Estimates for ideal, clean interfaces

ML-r2SCAN+rVV10 gives Fm-3m LaMg3(110)/P6_3/mcm Ti5Si3(10-10) an interfacial work of separation of 2.8 J/m2. ML-r2SCAN+rVV10 predicts that Pm-3m TmTl(110)/P2_1/c MoO2(100) has an interfacial work of separation of 2.52 J/m2. ML-r2SCAN+rVV10 predicts that P4/mmm CuAu(110)/P-4m2 AlInP2(112) [zincblende (110)] (remark: this method failed a lab check: work of separation) has an interfacial work of separation of 1.63 J/m2. ML-r2SCAN+rVV10 predicts that P6/mmm VB2(10-12)/Im-3m Fe(100) has an interfacial work of separation of 5.54 J/m2. ML-r2SCAN+rVV10 predicts that Fm-3m Pd(110)/P4/mmm K2PdCl4(100) (remark: this method failed a lab check: work of separation) has an interfacial work of separation of 0.8 J/m2. ML-r2SCAN+rVV10 predicts that Pnnm CuSe2(010)/R-3c InF3(10-14) (remark: this method failed a lab check: work of separation) has an interfacial work of separation of 0.63 J/m2. ML-r2SCAN+rVV10 predicts that P6/mmm BaAg5(0001)/Fm-3m ThSe(100) has an interfacial work of separation of 1.13 J/m2. ML-r2SCAN+rVV10 gives a Ti(0001) coating on rock salt-type KCl(110) (remark: this method failed a lab check: a work of adhesion's change between two substrates) an interfacial work of separation of 0.75 J/m2. ML-r2SCAN+rVV10 gives P-6m2 WC(10-11) on Pm-3m ZrRh3(111) an interfacial work of separation of 4.77 J/m2. ML-r2SCAN+rVV10 predicts that Fm-3m CdF2(111)/Fm-3m PbTe(100) has an interfacial work of separation of 0.45 J/m2. ML-r2SCAN+rVV10 gives C2/m Pt3Si(11-1)/C2/c CaGa4O7(100) (remark: this method failed a lab check: work of separation) an interfacial work of separation of 1.89 J/m2. ML-r2SCAN+rVV10 gives I4/mmm NbGa3(101)/Fd-3m Bi2Ru2O7(111) an interfacial work of separation of 2.33 J/m2.